Values estimated by a neural network for known or invented materials:

| Formula | Theory | Interface energy [J/m²] |
|---|---|---|
| ZrW2 on CdSe(0001) | ML-DFT-r2SCAN | 0.17 |
| ZrNi/GaP(100) Schottky contact | ML-DFT-r2SCAN | -0.49 |
| PtGa2 on InGaP2(110) | ML-DFT-r2SCAN | 0.78 |
| Nb3Pb/ZnO(0001) Schottky contact | ML-DFT-r2SCAN | -1.44 |
| Ti/InGaAs2(001) Schottky contact | ML-DFT-r2SCAN | -1.04 |
| RhPb on ZnO(000-1) | ML-DFT-r2SCAN | 1.05 |
| RuB2/3C-SiC(110) Schottky contact | ML-DFT-r2SCAN | 2.48 |
| ZrAl3/c-BN(001) Schottky contact | ML-DFT-r2SCAN | 3.04 |